Machine-learning estimates, not calculations

ML-r²SCAN+rVV10 predicts that diamond-type C (111) with a Cu3Au (111) overlayer (remark: this method failed its lab check) has an interfacial work of separation of 1.3 J/m^2.
ML-r²SCAN+rVV10 gives BiOCl (001) with a La (001) overlayer (remark: this method failed a lab check: a work of adhesion's change between two substrates) an interfacial work of separation of 1 J/m^2.
ML-r²SCAN+rVV10 gives P63/mmc Ti(0001) on I41md NbAs(001) an interfacial work of separation of 4.8 J/m^2.
ML-r²SCAN+rVV10 gives W2B (101) with a CuZn (110) overlayer (remark: this method has passed no lab check, and failed one on pairs that react) an interfacial work of separation of 3.7 J/m^2.
ML-r²SCAN+rVV10 predicts that P63mc CdBr2(0001) [4H polytype] on I4/mmm Ba2ZrO4(001) has an interfacial work of separation of 0.3 J/m^2.
ML-r²SCAN+rVV10 predicts that a film of FeRh (100) on TaMoN (001) has an interfacial work of separation of 3.3 J/m^2.
ML-r²SCAN+rVV10 gives a film of PdHg (110) on Te (10-10) (remark: this method failed a lab check: work of separation) an interfacial work of separation of 1 J/m^2.
ML-r²SCAN+rVV10 gives a film of FePd (001) on rock-salt NbN (100) an interfacial work of separation of 3.9 J/m^2.
ML-r²SCAN+rVV10 predicts that Nb2O5 (110) with an Ag (001) overlayer (remark: this method failed a lab check: a work of adhesion's change between two substrates) has an interfacial work of separation of 0.8 J/m^2.
ML-r²SCAN+rVV10 gives C54-type TiSi2 (111) with a Pt (001) overlayer (remark: this method has passed no lab check, and failed one on pairs that react) an interfacial work of separation of 4.6 J/m^2.
ML-r²SCAN+rVV10 gives P42/mnm IrO2(100) on Cmcm TiSi2(001) an interfacial work of separation of 4.2 J/m^2.
ML-r²SCAN+rVV10 predicts that Pnma SrCO3(001) on I-42d CuGaS2(101) has an interfacial work of separation of 0.5 J/m^2.
ML-r²SCAN+rVV10 predicts that P42/mnm GeO2(100) on P2/c InTaO4(11-1) has an interfacial work of separation of 0.7 J/m^2.
ML-r²SCAN+rVV10 gives a film of PtSi (011) on cubic LaAlO3 (110) (remark: this method failed a lab check: work of separation) an interfacial work of separation of 1.5 J/m^2.
ML-r²SCAN+rVV10 predicts that a film of TaO2 (101) on ThTe (111) has an interfacial work of separation of 2.4 J/m^2.
ML-r²SCAN+rVV10 gives Pm-3m Sr3SnO(110) on C2/c Cu6Sn5(100) an interfacial work of separation of 1.3 J/m^2.